Within ML-DFT-r2SCAN, the (10-10) surface of SbSiAs<sub>4</sub>Te<sub>3</sub> (No. 147) is found to have an adsorption energy E<sub>ads</sub> of H at the r2SCAN level of 0.0 eV.
The (100) surface of Ni<sub>2</sub>Mn<sub>3</sub>O<sub>8</sub> (No. 12) was studied in an ML model of the study of adsorption in HSE06+D4 (starting from r2SCAN's structures), where its energy change on hydrogen adsorption using the HSE06 hybrid functional with Grimme's D4 dispersion equals -0.6 eV.
The (0001) surface of NiTe2 (P-3m1) was studied in ML-RPBE, where its E<sub>ads</sub>(H) from RPBE equals 0.6 eV.
The (001) surface of Zr<sub>8</sub>Au<sub>3</sub>In (No. 123) was studied in ML-DFT-r2SCAN, where its adsorption energy E<sub>ads</sub> of H at the r2SCAN level equals -0.8 eV.
Within ML-RPBE, the (103) surface of RhFe<sub>6</sub>Al (No. 123) is found to have an E<sub>ads</sub>(N) from RPBE of -0.8 eV.
The (001) surface of LaRh<sub>4</sub>Sn<sub>6</sub> (No. 121) was studied in an ML model of the study of adsorption in HSE06+D4 (starting from r2SCAN+rVV10's structures), where its energy change on sulfur adsorption using the HSE06 hybrid functional with Grimme's D4 dispersion equals -1.6 eV.
Within an ML model of the study of adsorption in HSE06+D4 (starting from r2SCAN's structures), the (001) surface of ScPt<sub>5</sub>Ga<sub>2</sub> (No. 139) is found to have an energy change on hydrogen adsorption using the HSE06 hybrid functional with Grimme's D4 dispersion of -0.6 eV.
Within ML-RPBE, the (100) surface of BaIr<sub>35</sub>Zn<sub>22</sub>Ge<sub>6</sub> (No. 65) is found to have an E<sub>ads</sub>(O) from RPBE of 0.4 eV.
Within ML-DFT-r2SCAN, the (10-10) surface of Y<sub>3</sub>PdAu<sub>2</sub>In<sub>3</sub> (No. 189) is found to have an adsorption energy E<sub>ads</sub> of H at the r2SCAN level of -0.7 eV.
The (001) surface of Sr<sub>2</sub>NdMgNi<sub>2</sub>Mo<sub>2</sub>O<sub>12</sub> (No. 4) was studied in an ML model of the study of adsorption in HSE06+D4 (starting from r2SCAN's structures), where its E<sub>ads</sub> of CO (HSE06+D4) equals -1.1 eV.
The (0001) surface of magnesium orthotitanate (No. 147) was studied in an ML model of the study of adsorption in HSE06+D4 (starting from r2SCAN's structures), where its E<sub>ads</sub> of H<sub>2</sub>O (HSE06+D4) equals -1.0 eV.
The (10-12) surface of La<sub>3</sub>IrIn (No. 193) was studied in an ML model of the study of adsorption in HSE06+D4 (starting from r2SCAN's structures), where its energy change on nitrogen adsorption using the HSE06 hybrid functional with Grimme's D4 dispersion equals -1.9 eV.
Within ML-DFT-r2SCAN, the (20-23) surface of PdB (No. 187) is found to have a H<sub>2</sub>O adsorption energy (r2SCAN) of -0.7 eV.
The (001) surface of Ti<sub>5</sub>Cu<sub>3</sub> (No. 123) was studied in an ML model of the study of adsorption in HSE06+D4 (starting from r2SCAN's structures), where its energy change on hydrogen adsorption using the HSE06 hybrid functional with Grimme's D4 dispersion equals -1.0 eV.
Within an ML model of the study of adsorption in HSE06 (starting from r2SCAN's structures), the (11-20) surface of CaMgSe2 (R3m) is found to have an OH adsorption energy (HSE06) of 0.5 eV.
Within an ML model of the study of adsorption in HSE06 (starting from r2SCAN's structures), the (110) surface of titanium diarsenide (No. 58) is found to have an energy of hydrogen adsorption with the Heyd–Scuseria–Ernzerhof (HSE06) functional of -0.1 eV.
The (101) surface of La2HfO5 (Pnma) was studied in an ML model of the study of adsorption in HSE06+D4 (starting from r2SCAN's structures), where its energy change on fluorine adsorption using the HSE06 hybrid functional with Grimme's D4 dispersion equals 0.6 eV.
The (101) surface of Ga2ZrO5 (P4/mmm) was studied in an ML model of the study of adsorption in HSE06 (starting from r2SCAN's structures), where its NH<sub>3</sub> adsorption energy (HSE06) equals -1.0 eV.
The (112) surface of CuInMo2O8 (C2/m) was studied in an ML model of the study of adsorption in HSE06+D4 (starting from r2SCAN's structures), where its E<sub>ads</sub> of CO (HSE06+D4) equals -0.9 eV.
The (10-11) surface of molybdenum triboride (No. 166) was studied in ML-DFT-r2SCAN, where its H<sub>2</sub>O adsorption energy (r2SCAN) equals -1.0 eV.
The (001) surface of ZrTiGe (No. 129) was studied in ML-RPBE, where its E<sub>ads</sub>(C) from RPBE equals 2.5 eV.
Within ML-RPBE, the (130) surface of Nb<sub>6</sub>GaN<sub>4</sub> (No. 63) is found to have an E<sub>ads</sub>(H) from RPBE of -0.8 eV.
The (01-18) surface of La3EuZr4O14 (R-3m) was studied in an ML model of the study of adsorption in HSE06+D4 (starting from r2SCAN's structures), where its E<sub>ads</sub> of H<sub>2</sub>O (HSE06+D4) equals -1.3 eV.
Within an ML model of the study of adsorption in HSE06+D4 (starting from r2SCAN's structures), the (131) surface of trititanium pentoxide (No. 36) is found to have an energy change on sulfur adsorption using the HSE06 hybrid functional with Grimme's D4 dispersion of -1.4 eV.
Within an ML model of the study of adsorption in HSE06+D4 (starting from r2SCAN's structures), the (111) surface of Ti<sub>3</sub>Ir<sub>4</sub>Al<sub>8</sub> (No. 225) is found to have an energy change on hydrogen adsorption using the HSE06 hybrid functional with Grimme's D4 dispersion of -1.4 eV.
Within ML-RPBE, the (112) surface of Au<sub>2</sub>HfP (No. 139) is found to have an E<sub>ads</sub>(H) from RPBE of -0.1 eV.
The (10-11) surface of CaBe2P2 (P-3m1) was studied in an ML model of the study of adsorption in HSE06+D4 (starting from r2SCAN's structures), where its energy change on sulfur adsorption using the HSE06 hybrid functional with Grimme's D4 dispersion equals -0.4 eV.
Within an ML model of the study of adsorption in HSE06 (starting from r2SCAN's structures), the (101) surface of TiAu (Pmma) is found to have a CO adsorption energy (HSE06) of -2.1 eV.
The (001) surface of BaPt5Si (P4/mmm) was studied in ML-BEEF-vdW, on RPBE's structures, where its adsorption energy ΔE_H calculated with the BEEF-vdW functional equals -0.4 eV.
The (100) surface of Ra<sub>4</sub>Pd<sub>3</sub> (No. 220) was studied in an ML model of the study of adsorption in HSE06+D4 (starting from r2SCAN's structures), where its energy change on hydrogen adsorption using the HSE06 hybrid functional with Grimme's D4 dispersion equals -0.6 eV.
Within an ML model of the study of adsorption in HSE06+D4 (starting from r2SCAN's structures), the (110) surface of bcc niobium is found to have an energy change on nitrogen adsorption using the HSE06 hybrid functional with Grimme's D4 dispersion of -2.7 eV.
The (103) surface of ScCu2Tl2 (I4/mmm) was studied in ML-RPBE, where its E<sub>ads</sub>(Cl) from RPBE equals -1.7 eV.